Crystal  Space group  Theory  Valence spin splitting coefficient α [eV Å]
Ce$_2$SnSe$_4$  Fd$\bar{3}$m  ML-r²SCAN + spin-orbit coupling  0.0000